- ML HfS₂/PdBi₂: ML-r2SCAN+rVV10 unrelaxed work of separation W_sep 0.41 J m-2
- Bi(0001)/BaWO₄(101): ML-r2SCAN+rVV10 with HSE06 band edges Ec − EF at the interface 3.30 eV
- BAs(001) covered by Ga: ML-r2SCAN γ_int 0.57 J m-2
- GaAs₁₋ₓSbₓ (x = 0.625)/Al₀.₅Ga₀.₅As₀.₈₁₂₅P₀.₁₈₇₅, (001) orientation, at the in-plane lattice constant of In₀.₀₆₂₅Al₀.₉₃₇₅As₀.₈₇₅Sb₀.₁₂₅: ML-HSE06 with spin–orbit coupling (remark: this method failed a lab check) valence band discontinuity ΔEv (positive if higher in GaAs₀.₃₇₅Sb₀.₆₂₅) 0.94 eV
- 4H-SiC–amorphous La₀.₇Ba₀.₃O₁.₁₆N₀.₁₃ interface: ML-r2SCAN with hybrid band edges (remark: a learned potential made the glass; this method failed a lab check) CBO (La₀.₇Ba₀.₃O₁.₁₆N₀.₁₃ relative to 4H-SiC) -0.31 eV
- P63/mmc Nd(0001) on F-43m InP(111)B: ML-r2SCAN+rVV10 (remark: this method failed a lab check) work of separation 2.97 J m-2
- Be₃TiAsN₅ (P2₁, no. 4), (101) facet: ML-r2SCAN surface energy σ 1.62 J m-2
- Ca-Ga-Al compound CaGa₂Al₄ (P4₂/mnm, no. 136): ML-PBEsol with spin–orbit coupling ρ(300 K) 18.0 μΩ cm